{"compound": "ZnBeInPN4", "space_group": "Pc, #7", "method": "ML-HSE06 hybrid DFT", "predicted minimum direct band gap [eV]": 3.96}
{"compound": "MnP5O15", "space_group": "P21/m, #11", "method": "ML-r2SCAN+rVV10", "predicted minimum direct band gap [eV]": 0.87}
{"compound": "In3Ga4BiTe16Au8", "space_group": "Pccm, #49", "method": "ML-HSE06 hybrid DFT", "predicted minimum direct band gap [eV]": 1.03}
{"compound": "KLi2AcSb2", "space_group": "P-3m1", "method": "ML-HSE06 hybrid DFT", "predicted minimum direct band gap [eV]": 1.70}
{"compound": "magnesium mercury tin phosphide (Mg2HgSnP4)", "space_group": "I-4, #82", "method": "ML-HSE06 hybrid DFT", "predicted minimum direct band gap [eV]": 1.58}
{"compound": "K15Te3P6IrPt3", "space_group": "P63/mmc, #194", "method": "ML-r2SCAN+rVV10", "predicted minimum direct band gap [eV]": 0.65}
{"compound": "cadmium gold indium sulfide (Cd2AuInS4)", "space_group": "Fmm2, #42", "method": "ML-r2SCAN meta-GGA", "predicted minimum direct band gap [eV]": 1.40}
{"compound": "Tb3O2(SO3)2Cl", "space_group": "Pnma", "method": "ML-HSE06 hybrid DFT", "remark": "4f levels left out", "predicted minimum direct band gap [eV]": 5.86}
{"compound": "Gd2ZrH24N24O23", "space_group": "P-62c, #190", "method": "ML-HSE06 hybrid DFT", "predicted minimum direct band gap [eV]": 4.04}
{"compound": "Cr(CO3)(O2)", "space_group": "P1, #1", "method": "ML-r2SCAN+U+rVV10", "predicted minimum direct band gap [eV]": 1.73}
{"compound": "SnH2F2", "space_group": "Im-3m, #229", "method": "ML-HSE06 hybrid DFT", "predicted minimum direct band gap [eV]": 4.86}
{"compound": "Al4VCl6F", "space_group": "Pm-3m", "method": "ML-HSE06 hybrid DFT", "predicted minimum direct band gap [eV]": 2.22}